Estimates, from a fitted model

# ML-estimated refractive index; ML-estimated bulk modulus [GPa]; ML-estimated thermal conductivity [W/m·K]; ML-estimated modulus of elasticity [GPa]
Sc0.6Y0.4N, 3.20 198 10.2 351
Rb2Zn2S3O12 (No. 198), 1.56 33.7 1.34 52
BaHoH2O2F3, 1.62 58 1.21 71
LiScSn2O6, 1.96 150 6.9 201
Na3CuAsHClO5, 1.61 42.3 1.91 54
SrH6I2O7, 1.74 30.1 0.85 35.4
CsGaTiSe4, 2.46 17.6 0.79 26.5
AsReF10O, 1.45 11.7 1.08 17.9